Surrogate-model predictions

Q: What does ML-predicted r2SCAN+rVV10 give for rhombohedral Ni₃Se₂(101̄1) grown on cubic BaMoO₃(100)?
A: The work of separation is 1.38 J/m².

Task: estimate the ML-predicted r2SCAN+rVV10 result for WC-type ZrTe(101̄1) grown on orthorhombic BaSiO₃(001) (remark: this method failed a lab check: work of separation).
Answer: work of separation 1.21 J/m²

Task: estimate the ML-predicted r2SCAN+rVV10 result for hexagonal Cd(0001) grown on hexagonal Ti(101̄1).
Answer: work of separation 2.74 J/m²

Task: estimate the ML-predicted r2SCAN+rVV10 result for Nb(110) on TaC(110) (rock salt structure) (remark: this method has passed no lab check, and failed one on pairs that react).
Answer: work of separation 5.27 J/m²

Task: estimate the ML-predicted r2SCAN+rVV10 result for R-3c Ti2O3(0001) on Fm-3m Li2Te(111) (remark: this method failed a lab check: work of separation).
Answer: work of separation 0.41 J/m²

Q: What does ML-predicted r2SCAN+rVV10 give for monoclinic HfSe₃(001) grown on tetragonal SmSF(001)?
A: The work of separation is 0.29 J/m².

Task: estimate the ML-predicted r2SCAN+rVV10 result for hexagonal Cd(101̄0) grown on rutile IrO₂(101).
Answer: work of separation 1.84 J/m²

Q: What does ML-predicted r2SCAN+rVV10 give for Pm-3m YPt3(100) on Fm-3m Th(100)?
A: The work of separation is 4.64 J/m².

Task: estimate the ML-predicted r2SCAN+rVV10 result for rhombohedral PtTe(0001) grown on rhombohedral Bi(0001).
Answer: work of separation 0.49 J/m²

Q: What does ML-predicted r2SCAN+rVV10 give for Fd-3m MgCu2(111) on I4/mcm Mo5Si3(110)?
A: The work of separation is 3.51 J/m².

Task: estimate the ML-predicted r2SCAN+rVV10 result for cubic Si(110) grown on rhombohedral BiI₃(011̄2).
Answer: work of separation 0.95 J/m²

Q: What does ML-predicted r2SCAN+rVV10 give for β-Ta₂N(0001) grown on cubic HoTl(111)?
A: The work of separation is 3.41 J/m².

Q: What does ML-predicted r2SCAN+rVV10 give for hexagonal Hf₅Si₃(101̄0) grown on cubic YP(100)?
A: The work of separation is 2.35 J/m².

Task: estimate the ML-predicted r2SCAN+rVV10 result for orthorhombic Ag₃Sn(001) grown on fcc Rh(111).
Answer: work of separation 3.09 J/m²

Q: What does ML-predicted r2SCAN+rVV10 give for Ruddlesden-Popper Ba₂ZrS₄(001) grown on trigonal La₂O₂S(0001)?
A: The work of separation is 0.6 J/m².

Q: What does ML-predicted r2SCAN+rVV10 give for cubic LaCd(111) grown on Cu3Au-type PaIr₃(111)?
A: The work of separation is 3.5 J/m².

Task: estimate the ML-predicted r2SCAN+rVV10 result for hexagonal Cr₂AlC(0001) grown on rhombohedral CdCl₂(0001) (remark: this method failed a lab check: work of separation).
Answer: work of separation 0.68 J/m²

Task: estimate the ML-predicted r2SCAN+rVV10 result for TiSi₂(111) [Fddd] grown on tetragonal BaHI(001) (remark: this method failed a lab check: work of separation).
Answer: work of separation 0.3 J/m²

Task: estimate the ML-predicted r2SCAN+rVV10 result for antifluorite Ir₂P(111) grown on hexagonal AuSn(0001).
Answer: work of separation 2.33 J/m²

Task: estimate the ML-predicted r2SCAN+rVV10 result for RuAl(110) on TiSi(210) (FeB structure) (remark: this method has passed no lab check, and failed one on pairs that react).
Answer: work of separation 4.04 J/m²

Task: estimate the ML-predicted r2SCAN+rVV10 result for Al(111) on Na2O(111) (antifluorite structure) (remark: this method failed a lab check: a work of adhesion's change between two substrates).
Answer: work of separation 0.39 J/m²

Task: estimate the ML-predicted r2SCAN+rVV10 result for α-Ta(100) grown on cubic BP(100) (remark: this method failed a lab check: work of separation).
Answer: work of separation 5.46 J/m²

Task: estimate the ML-predicted r2SCAN+rVV10 result for P-3m1 Ag2F(01-11) on R-3 Ba2BiSbO6(01-12) (remark: this method failed a lab check: work of separation).
Answer: work of separation 0.96 J/m²

Q: What does ML-predicted r2SCAN+rVV10 give for cubic YH₂(111) grown on rhombohedral RbLaS₂(0001) (remark: this method failed a lab check: work of separation)?
A: The work of separation is 0.14 J/m².